Surrogate-model predictions

Q: What does ML-estimated HSE06 give for interstitial iron diffusion in HfO2 in P21/c (monoclinic, charge 0)?
A: The migration barrier is 2.35 eV.